Neural-network predictions.

With ML-r2SCAN+rVV10 shifted to the HSE06 gap, we obtain for YHO2 (space group R3m) a n(E ⊥ c) at 589 nm of 1.80.